A fitted model's guesses for real and hypothetical materials.

Compound, Space group, Method, Elastic modulus c11 [GPa]
MgAgAlF6, #149, ML-DFT-r2SCAN, 131